Approximate values from a learned model for known or invented materials (not first-principles results):

compound  space group  case  method  remark  result
ReNb₄N₂  #139  -  ML-DFT-PBEsol  -  intrinsic resistivity at 300 K 24.3 μΩ-cm
Ag2TiSiO5  P4/nmm  -  ML-DFT-r2SCAN  -  predicted band gap E_g 1.75 eV
Ta₃SrAg₃KO₁₂  #63  neutral oxygen vacancy defect, O-rich growth conditions  ML-DFT-r2SCAN  -  E_form 1.00 eV
Pt₄Pd₄Ta(109)  #139  -  ML-DFT-r2SCAN  -  vacuum work function 5.21 eV
Sn₂CuMg  #63  neutral magnesium vacancy defect, Mg-rich growth conditions  ML-DFT-r2SCAN  -  E_form 0.58 eV
TmPd15Mg4  P4/mmm  -  ML-DFT-r2SCAN  -  B_0 146 GPa
hexagonal TlInS₂(0001)/rhombohedral GeSb₂Te₄(0001)  -  -  ML-r²SCAN+rVV10 with HSE06 band edges  -  valence band offset ΔE_v (positive if lower in GeSb₂Te₄) 0.20 eV
junction between InAs and SiSn (12.5% Sn), pseudomorphic on InP(001)  -  -  ML-HSE06 + spin-orbit coupling  this method failed a lab check  conduction band offset ΔE_c (positive if lower in InAs) 0.23 eV
V4In11BC2  P4mm  -  ML-DFT-r2SCAN  -  predicted band gap E_g 0.00 eV
AlSiTe₃ bilayer  -  -  ML-r²SCAN+rVV10  this method failed a lab check  reversible work of separation per unit interface area 0.246 J/m2
HfCa₄O₆  #167  -  ML-DFT-r2SCAN  -  effective mass (holes) 2.73 m_e
non-crystalline Sb₆Se₈₅Te₉  -  -  ML-DFT-r2SCAN  a learned potential made the glass  static relative permittivity ε_r 12.6
non-crystalline Hf₀.₅₄Ta₀.₂₅B₀.₂₁O₂.₀₂  -  -  ML-r²SCAN+rVV10  a learned potential made the glass  Young modulus 113 GPa
HfBaN₂(100)  #122  -  ML-DFT-r2SCAN  -  ionization potential (IP) 2.53 eV
Ca₆Ge₈SbO₂₄  #5  -  an ML model of an optimally tuned hybrid with spin-orbit coupling  -  predicted band gap E_g 2.81 eV
a-Ni₈₃P₁₇  -  -  ML-DFT-r2SCAN  a learned potential made the glass  formation energy per atom (E_form) -0.19 eV/atom
Fe₄SiB₃  #49  -  ML-DFT-r2SCAN  -  intrinsic resistivity at 300 K 47 μΩ-cm
junction between β-Al₀.₇₅In₀.₅Ga₀.₇₅O₃ and β-Ga₂O₃, pseudomorphic on β-Al₁.₅Ga₀.₅O₃(2̄01)  -  -  an ML model of a dielectric-dependent hybrid + spin-orbit coupling  this method failed a lab check  valence band offset ΔE_v (positive if lower in β-Ga₂O₃) 0.37 eV
Ag₃Nb₄AcNa₄O₁₅  #14  -  ML-DFT-r2SCAN  -  effective mass (holes) 4.0 m_e
ScIr on ZnS(001)  -  -  ML-r²SCAN with HSE06 band edges  this method failed a lab check  φ_Bn 0.90 eV
non-crystalline As₁₇Ge₃₂Te₅₁  -  -  ML-r²SCAN+rVV10  a learned potential made the glass  formation energy per atom (E_form) 0.07 eV/atom
non-crystalline Si₀.₆₄Al₀.₂₂Zr₀.₁₄O₁.₈₉  -  -  ML-DFT-r2SCAN  a learned potential made the glass  static relative permittivity ε_r 5.77
Mn₁₃Ge₂  #12  migration of the germanium interstitial, path: the easiest  ML-r²SCAN on a learned potential's paths  -  activation energy for migration 0.65 eV
a-B₀.₆Al₀.₄O₂ on SiGe  -  -  ML-r²SCAN with hybrid band edges  a learned potential made the glass; this method failed a lab check  conduction band offset (CBO, B₀.₆Al₀.₄O₂ relative to SiGe) 3.42 eV